Machine-learning estimates for real and hypothetical materials (not first-principles results)

[ML-r²SCAN with HSE06's shift] amorphous Ge51La49 (remark: a learned potential made the glass; this method failed a lab check): estimated optical band gap (Tauc) = 2.03 eV
[ML-r²SCAN with HSE06's shift] melt-quenched amorphous 44MgO-34ZrO2-22HfO2 (mol%) (remark: a learned potential made the glass; this method failed a lab check): estimated optical band gap (Tauc) = 5.40 eV
[ML-r²SCAN with HSE06's shift] melt-quenched amorphous 68ZrO2-18HfO2-14TiO2 (mol%) (remark: a learned potential made the glass; this method failed a lab check): estimated optical band gap (Tauc) = 4.47 eV
[ML-r²SCAN with HSE06's shift] melt-quenched amorphous Si30S57Se13 (remark: a learned potential made the glass; this method failed a lab check): estimated optical band gap (Tauc) = 3.11 eV
[ML-r²SCAN with HSE06's shift] amorphous Ag58Zr15Te14S13 (remark: a learned potential made the glass; this method failed a lab check): estimated optical band gap (Tauc) = 1.65 eV
[ML-r²SCAN with HSE06's shift] melt-quenched amorphous 66.7SiO2-25.8TiO2-7.5Y2O3 (mol%) (remark: a learned potential made the glass; this method failed a lab check): estimated optical band gap (Tauc) = 4.65 eV
[ML-r²SCAN with HSE06's shift] amorphous Ge74Zr13Ti13 oxide (remark: a learned potential made the glass; this method failed a lab check): estimated optical band gap (Tauc) = 4.89 eV
[ML-r²SCAN with HSE06's shift] melt-quenched amorphous 51P2O5-41B2O3-8Al2O3 (mol%) (remark: a learned potential made the glass; this method failed a lab check): estimated optical band gap (Tauc) = 7.70 eV
[ML-r²SCAN with HSE06's shift] melt-quenched amorphous 46HfO2-43SiO2-11BaO (mol%) (remark: a learned potential made the glass; this method failed a lab check): estimated optical band gap (Tauc) = 5.96 eV
[ML-r²SCAN with HSE06's shift] melt-quenched amorphous As31Ge43Te26 (remark: a learned potential made the glass; this method failed a lab check): estimated optical band gap (Tauc) = 0.40 eV
[ML-r²SCAN with HSE06's shift] amorphous Zr50Ti25Ta22Ge3 oxide (remark: a learned potential made the glass; this method failed a lab check): estimated optical band gap (Tauc) = 4.42 eV
[ML-r²SCAN with HSE06's shift] melt-quenched amorphous 52.7Ta2O5-47.3HfO2 (mol%) (remark: a learned potential made the glass; this method failed a lab check): estimated optical band gap (Tauc) = 4.75 eV
[ML-r²SCAN with HSE06's shift] amorphous Ni81Ti11Nb8 oxide (remark: a learned potential made the glass; this method failed a lab check): estimated optical band gap (Tauc) = 3.97 eV
[ML-r²SCAN with HSE06's shift] melt-quenched amorphous 73.3SiO2-11.1Al2O3-15.6ZrO2 (mol%) (remark: a learned potential made the glass; this method failed a lab check): estimated optical band gap (Tauc) = 5.87 eV
[ML-r²SCAN with HSE06's shift] melt-quenched amorphous Mg0.73La0.27O0.454N0.454 (remark: a learned potential made the glass; this method failed a lab check): estimated optical band gap (Tauc) = 2.74 eV
[ML-r²SCAN with HSE06's shift] amorphous Zr59Sc30Nb11 oxide (remark: a learned potential made the glass; this method failed a lab check): estimated optical band gap (Tauc) = 4.63 eV